Machine-learning estimates for known or invented materials (not calculations):

Crystal  Symmetry  System  Method  Remark  Result
Pd2SbPo  P-6m2  -  ML-PBEsol  -  shear modulus G 27.6 GPa
amorphous silicon-antimony-tellurium-selenium (40 at.% Si, 5 at.% Sb, 41 at.% Te and 14 at.% Se)  -  -  ML-r2SCAN+D3  a learned potential made the glass  E_form -0.06 eV/atom
Sr3Rh4Ge4  Immm  -  ML-r2SCAN  -  resistivity ρ at 300 K 44.2 micro-ohm cm
HfIn14Sb15  I-4  -  ML-r2SCAN+rVV10  -  unscreened plasma frequency 1.38 eV
SrPdAl4  Cmcm  neutral Sr vacancy, Sr-rich chemical potentials  ML-r2SCAN  -  defect formation energy 2.69 eV
Al(001) on TaN-ended Ta2N(11−21) (ε-Fe2N structure)  -  -  ML-r2SCAN+rVV10  this method failed a lab check  work of separation 3.13 J/m^2
HfFe4P12 (310) surface  Im-3  -  ML-r2SCAN  -  work function 4.74 eV
TaNb3Mo4  Pmmm  -  ML-r2SCAN  -  unscreened plasma frequency 7.74 eV
LiGdBr4  I41/a  -  ML-r2SCAN+rVV10  -  bulk modulus B 31.5 GPa
Ag2InGaSe4  I-42m  -  ML-r2SCAN+rVV10  -  valence-band hole effective mass 0.64 m_0
RbNaRe2O8  C2/m  neutral O vacancy, O-rich chemical potentials  ML-r2SCAN+U  -  defect formation energy 4.01 eV
Y2CoPbO6  P21/c  -  ML-HSE06  -  optical permittivity ε_opt 4.71
monolayer BiOI in contact with 1T-TaSe2  -  -  ML-r2SCAN+rVV10  -  work of separation without relaxation 0.24 J/m^2
BS2  P21/c  N substituting for S  ML-r2SCAN+rVV10 with HSE06 band edges  further charges may be stable  ε(0/−1) − E_v 1.17 eV
Tl5Se8 (0001) surface  P63/mmc  -  ML-RPBE  -  RPBE adsorption energy of OH 0.82 eV
Pt3P  Cmcm  -  ML-r2SCAN  -  bulk modulus B 219 GPa
Ga2AlV3O12  P-1  O vacancy, in the growth environment that most promotes this defect  ML-r2SCAN with HSE06 band edges  further charges may be stable  formation energy with the Fermi level at midgap 1.11 eV
Sr2ScSbO6  Fm-3m  -  ML-r2SCAN  -  bulk modulus B 162 GPa
Au3ScO6  P-1  Al on Sc's site  ML-HSE06  further charges may be stable  ε(+1/0) − E_v 0.20 eV
V6Sn2O (10-3) surface  P21/c  -  ML-r2SCAN+rVV10  -  work function 4.28 eV
film of Zr2Ni (211) on TeO2 (100)  -  -  ML-r2SCAN+rVV10 with HSE06 band edges  this method failed a lab check  Schottky barrier to the conduction band 1.41 eV
Ba3GdTaO10  Pmm2  -  ML-r2SCAN  -  conduction-band effective mass 1.03 m_0
PbMgSe3  P63/m  -  ML-r2SCAN+rVV10  -  estimated energy gap 0.47 eV
Ge2TeSe4  I4/m  -  ML-r2SCAN+rVV10  -  direction-averaged phonon thermal conductivity of the isotopically pure crystal at 300 K from the Boltzmann transport equation with r2SCAN 2.67 W/(m K)